| Formula | Method | Remark | Schottky barrier Φn [eV] |
|---|---|---|---|
| monolayer arsenene on Au(100) | ML-r²SCAN+rVV10 with HSE06 band edges | this method failed a lab check | 0.7 |
| single-layer ZrSe2 supported on Hf (0001) | ML-r²SCAN+rVV10 with HSE06 band edges | this method failed a lab check | 0.4 |
| single-layer GaS supported on Mg (0001) | ML-r²SCAN+rVV10 with HSE06 band edges | this method failed a lab check | 0.4 |
| monolayer BiOI on Sn(100) | ML-r²SCAN+rVV10 with HSE06 band edges | this method failed a lab check | -0.3 |